A fitted model's guesses for possibly hypothetical materials

ML-r2SCAN meta-GGA run on LaSi6 in Im-3m finished: imaginary dielectric function ε2 (interband only) at 3 eV = 22.6
ML-r2SCAN meta-GGA run on Ni4FeGd in Pmm2 finished: imaginary dielectric function ε2 (interband only) at 3 eV = 13.5
ML-r2SCAN meta-GGA run on Y3Hf2Sc16Al9Si6Rh15 in Amm2 finished: imaginary dielectric function ε2 (interband only) at 3 eV = 13.8
ML-r2SCAN meta-GGA run on Sr3Sb6Pd3Ru2Pt in P1 finished: imaginary dielectric function ε2 (interband only) at 3 eV = 8.4
ML-r2SCAN meta-GGA run on Ca3Zn2Bi4Pt2Au in P-4m2 finished: imaginary dielectric function ε2 (interband only) at 3 eV = 14.2
ML-r2SCAN+rVV10 run on Ba4BiAs2 in I-42d finished: imaginary dielectric function ε2 (interband only) at 3 eV = 8.6
ML-r2SCAN meta-GGA run on Ga9Zn2Sr3 in Immm finished: imaginary dielectric function ε2 (interband only) at 3 eV = 15.7
ML-r2SCAN meta-GGA run on Pd2B in Pnma finished: imaginary dielectric function ε2 (interband only) at 3 eV = 12.1
ML-r2SCAN meta-GGA run on Ga3CuFe4 in R-3m finished: imaginary dielectric function ε2 (interband only) at 3 eV = 11.8
ML-r2SCAN meta-GGA run on Ti2NiS4 in Fd-3m finished: imaginary dielectric function ε2 (interband only) at 3 eV = 6.83
ML-r2SCAN meta-GGA run on RhPtIn4 in P4/mmm finished: imaginary dielectric function ε2 (interband only) at 3 eV = 11.8
ML-r2SCAN meta-GGA run on CuCoCa6Mg2 in Fm-3m finished: imaginary dielectric function ε2 (interband only) at 3 eV = 3.82
ML-r2SCAN meta-GGA run on Al15Cu5Si4Ir4 in Cmcm finished: imaginary dielectric function ε2 (interband only) at 3 eV = 19.2
ML-r2SCAN+rVV10 run on Y2Se in P-3m1 finished: imaginary dielectric function ε2 (interband only) at 3 eV = 6.10
ML-r2SCAN meta-GGA run on GaZnPtPd in P4mm finished: imaginary dielectric function ε2 (interband only) at 3 eV = 7.9
ML-r2SCAN meta-GGA run on IrLa2Sb in Amm2 finished: imaginary dielectric function ε2 (interband only) at 3 eV = 14.6
ML-r2SCAN meta-GGA run on Ga2CaSi2 in P4/nmm finished: imaginary dielectric function ε2 (interband only) at 3 eV = 24.9
ML-r2SCAN meta-GGA run on CaCuZn2 in Cmcm finished: imaginary dielectric function ε2 (interband only) at 3 eV = 7.8
ML-r2SCAN meta-GGA run on InNi2LiC in P4/mmm finished: imaginary dielectric function ε2 (interband only) at 3 eV = 10.0
ML-r2SCAN meta-GGA run on AlSc2Se in Cmcm finished: imaginary dielectric function ε2 (interband only) at 3 eV = 6.89
ML-r2SCAN meta-GGA run on La4InTi3 in R-3m finished: imaginary dielectric function ε2 (interband only) at 3 eV = 11.5
ML-r2SCAN meta-GGA run on Ag12GaMg3 in P4/mmm finished: imaginary dielectric function ε2 (interband only) at 3 eV = 5.55
ML-r2SCAN meta-GGA run on Sn3Au2Mg4 in P-1 finished: imaginary dielectric function ε2 (interband only) at 3 eV = 12.9
ML-r2SCAN meta-GGA run on N3Zr2In3 in Pmmm finished: imaginary dielectric function ε2 (interband only) at 3 eV = 10.4
ML-r2SCAN meta-GGA run on ordered YNi2Si0.5Sn1.5 in P-4m2 finished: imaginary dielectric function ε2 (interband only) at 3 eV = 10.1
ML-r2SCAN meta-GGA run on La2Ge3 in Immm finished: imaginary dielectric function ε2 (interband only) at 3 eV = 15.1
ML-r2SCAN meta-GGA run on AgCu2Pt8 in C2/m finished: imaginary dielectric function ε2 (interband only) at 3 eV = 11.6
ML-r2SCAN meta-GGA run on BaAu2IrGa in P4/mmm finished: imaginary dielectric function ε2 (interband only) at 3 eV = 11.5
ML-r2SCAN meta-GGA run on Ga2ZnSr2 in C2/m finished: imaginary dielectric function ε2 (interband only) at 3 eV = 10.1
ML-r2SCAN meta-GGA run on Pd2La in P6/mmm finished: imaginary dielectric function ε2 (interband only) at 3 eV = 16.0
ML-r2SCAN meta-GGA run on ZrMnCu2C in P4/mmm finished: imaginary dielectric function ε2 (interband only) at 3 eV = 13.7
ML-r2SCAN meta-GGA run on PdAg4S4 in I-42m finished: imaginary dielectric function ε2 (interband only) at 3 eV = 3.74